{"formula": "W", "case": "aluminum dissolved at low concentration", "xc": "ML-r²SCAN", "heat of solution with respect to the pure elemental solute [eV]": 0.02}